Formula  Space group  System  Method  Remark  Result
Ba0.5Sr0.5Zr0.25Hf0.75O3/NaSbO3 heterojunction, (001) orientation, at the in-plane lattice constant of BiScO3  -  -  an ML model of a dielectric-dependent hybrid + SOC  this method failed a lab check  valence band step from the second layer to the first layer 0.1 eV
cubic Y3PdC(110) surface  Pm-3m  -  ML-DFT-r2SCAN  -  workfunction 2.6 eV
NiP3/ZnTe(110) Schottky junction  -  -  ML-r²SCAN with HSE06 band edges  this method failed a lab check  Schottky barrier Φn 1.3 eV
cubic ordered In0.25Al0.75P  P-43m  oxygen at the phosphorus position, at the chemical potential limit most favorable to the defect  ML-r²SCAN with HSE06 band edges  further charges may be stable  defect formation enthalpy with the Fermi energy at midgap 2.6 eV
orthorhombic BaAl2Se4  Cccm  -  ML-r²SCAN+rVV10  -  static dielectric constant κ 8
monoclinic Sb2OS2  C2/m  V_S migration, ion charge: 2, path: the easiest  ML-r²SCAN on a learned potential's paths  -  migration energy barrier 0.6 eV
monoclinic ordered Sn0.5Ge0.5S  Pm  -  ML-r²SCAN+rVV10  -  mean κ_lat at 300 K with no phonon–isotope scattering (r2SCAN phonon BTE) 2.6 W m⁻¹ K⁻¹
Ba2CrRuGa6  R-3m  -  ML-DFT-r2SCAN  -  bulk elastic modulus 64 GPa
Pm-3m TiRu(100) on F-43m CdSe(110)  -  -  ML-r²SCAN+rVV10 with HSE06 band edges  this method failed a lab check  Schottky barrier Φn -0.2 eV
interface between crystalline Ta3TiN4 and a-HfO2  -  -  ML-DFT-r2SCAN  a learned potential made the glass  unrelaxed Wad 1.3 J m⁻²
CsRb3Ta4N8  Fmmm  -  ML-DFT-HSE06  -  electronic contribution to the dielectric constant 4.8
tetragonal Be3MoN4  I-42m  -  ML-DFT-r2SCAN  -  estimated energy gap 2.7 eV
C49 ZrSi2(001)/CdSb-type ZnAs(001) interface  -  -  ML-r²SCAN+rVV10 with HSE06 band edges  this method failed a lab check  Schottky barrier Φn 0.7 eV
trigonal ScCrNbO6  P-31c  -  ML-r²SCAN+U  -  E_form -2.9 eV atom⁻¹
interface between La3Cr and a-ZrO2  -  -  ML-DFT-r2SCAN  a learned potential made the glass  unrelaxed Wad 3.7 J m⁻²
MgMn2Ni3  Pmmm  -  ML-DFT-r2SCAN  -  E_form -0.2 eV atom⁻¹
changchengite (BiIrS)  -  fluorine at the sulfur position, at the chemical potential limit most favorable to the defect  ML-r²SCAN with HSE06 band edges  further charges may be stable  defect formation enthalpy with the Fermi energy at midgap 2.0 eV
P-6m2 MoC(10-10) on R-3m Sb2Te2Se(0001)  -  -  ML-r²SCAN+rVV10 with HSE06 band edges  this method failed a lab check  Schottky barrier Φn 0.0 eV
Ag  Fm-3m  dilute Sb solute  ML-DFT-r2SCAN  -  solution energy relative to the elemental solute 0.2 eV
amorphous Se0.67Te0.19P0.14  -  -  ML-r²SCAN with HSE06's shift  a learned potential made the glass; this method failed a lab check  estimated optical band gap (Tauc) 1.1 eV
Y4Hf3O12  P-1  -  ML-r²SCAN, averaged at 300 K, over all directions  -  average effective mass of holes 6 m₀
interface between crystalline Ag3Pt and a-Al2O3, with 4.5 O/nm² at the interface  -  -  ML-DFT-r2SCAN  a learned potential made the glass; this method failed a lab check  EWF 6.2 eV
PdSn/SiGe(001) Schottky junction  -  -  ML-r²SCAN with HSE06 band edges  this method failed a lab check  Schottky barrier Φn 0.8 eV
amorphous Ti0.54Al0.22B0.17Ge0.07O1.81  -  -  ML-DFT-r2SCAN  a learned potential made the glass  static dielectric constant ε0 16